Machine-learning estimates, not calculations

Bi2MoO6 (110)/KCuO2 (010) interface by ML-estimated r²SCAN+rVV10 -> work of interfacial separation 0.59 J/m2
Ta (110)/Sc3InN (111) interface by ML-estimated r²SCAN+rVV10 -> work of interfacial separation 3.8 J/m2
Fm-3m LiH(100) on I-42d AgGaS2(101) by ML-estimated r²SCAN+rVV10 -> work of interfacial separation 0.7 J/m2
V8N (110)/MgH2 (110) interface by ML-estimated r²SCAN+rVV10 (remark: this method failed a lab check: work of separation) -> work of interfacial separation 2.6 J/m2
Ag3Sn (100)/CsBr (110) interface by ML-estimated r²SCAN+rVV10 (remark: this method failed a lab check: work of separation) -> work of interfacial separation 0.35 J/m2
PrPt2 (110)/YScO3 (001) interface by ML-estimated r²SCAN+rVV10 (remark: this method failed a lab check: work of separation) -> work of interfacial separation 1.95 J/m2
HoHg (100)/TaON (100) interface by ML-estimated r²SCAN+rVV10 (remark: this method failed a lab check: work of separation) -> work of interfacial separation 3.15 J/m2
NaYS2 (0001)/triclinic HfZrO4 (101) [baddeleyite (-101)] interface by ML-estimated r²SCAN+rVV10 -> work of interfacial separation 0.6 J/m2
ThN (111)/Ca2AsI (10-14) interface by ML-estimated r²SCAN+rVV10 (remark: this method failed a lab check: work of separation) -> work of interfacial separation 0.96 J/m2
Fm-3m Au(111) on P-421m BaSe3(001) by ML-estimated r²SCAN+rVV10 (remark: this method failed a lab check: work of separation) -> work of interfacial separation 0.78 J/m2
Cmc21 WP2(010) on I41/amd Sn(100) by ML-estimated r²SCAN+rVV10 -> work of interfacial separation 1.16 J/m2
Ta2C (01-11)/TaS2 (0001) interface by ML-estimated r²SCAN+rVV10 -> work of interfacial separation 2.22 J/m2
Nb5Si3 (110)/Pt (111) interface by ML-estimated r²SCAN+rVV10 -> work of interfacial separation 5.16 J/m2
P63/mmc Ti2InN(10-10) on Pm-3m SmRh(110) by ML-estimated r²SCAN+rVV10 -> work of interfacial separation 2.07 J/m2
HfMo2 (110)/cubic C (110) interface by ML-estimated r²SCAN+rVV10 (remark: this method failed a lab check: work of separation) -> work of interfacial separation 5.15 J/m2
P-62m Pd2Si(10-10) on Fm-3m Li2Te(110) by ML-estimated r²SCAN+rVV10 (remark: this method failed a lab check: work of separation) -> work of interfacial separation 1.13 J/m2